{"formula": "(0001) PaRhSn surface", "sg": "P-62m", "xc": "ML-DFT-r2SCAN", "surface energy [J/m²]": 1.47}
{"formula": "Ni3In2", "sg": "P6_3/mmc", "case": "In_Ni–Ni_In double antisite, charge: 0", "xc": "ML-DFT-r2SCAN", "total energy change on exchanging the positions of two nearby atoms [eV]": 1.73}
{"formula": "amorphous Si57S24Sb19", "xc": "ML-r2SCAN+rVV10", "remark": "a learned potential made the glass", "ρ [g/cm³]": 3.32}
{"formula": "amorphous Ga16La2Te82", "xc": "ML-r2SCAN+rVV10", "remark": "a learned potential made the glass", "formation energy E_f [eV/atom]": -0.09}
{"formula": "TcSi24O47", "sg": "P4/nnc", "xc": "ML-DFT-HSE06", "predicted energy band gap [eV]": 2.98}
{"formula": "BaCa2Mo2Ge2", "sg": "R-3m", "xc": "ML-DFT-r2SCAN", "predicted energy band gap [eV]": 0.00}
{"formula": "Ru3B2", "sg": "P4/mbm", "case": "B and Ru on each other's sites, charge: 0", "xc": "ML-DFT-r2SCAN", "total energy change on exchanging the positions of two nearby atoms [eV]": 4.89}
{"formula": "KHTeO3", "sg": "P-1", "xc": "ML-DFT-r2SCAN", "remark": "without LO-TO splitting", "highest phonon wavenumber at q = 0 (without LO–TO splitting) [cm-1]": 3410}
{"formula": "GaAs0.3125P0.6875/In0.0625Al0.3125Ga0.625P heterojunction grown on Zn0.8125Mg0.1875Se(001)", "xc": "ML-HSE06+SOC", "remark": "this method failed a lab check", "valence-band edge of GaAs0.3125P0.6875 above that of In0.0625Al0.3125Ga0.625P [eV]": 0.31}
{"formula": "ordered Ba0.5Ca0.5O", "sg": "P4/n", "xc": "ML-DFT-r2SCAN", "formation energy [eV/atom]": -2.88}
{"formula": "(11-4) K3Au3Al4 surface", "sg": "P2_1/m", "xc": "ML-DFT-r2SCAN", "surface energy [J/m²]": 0.50}
{"formula": "Ni4Ta2O9", "sg": "P-3c1", "xc": "ML-r2SCANh", "static k value": 13.1}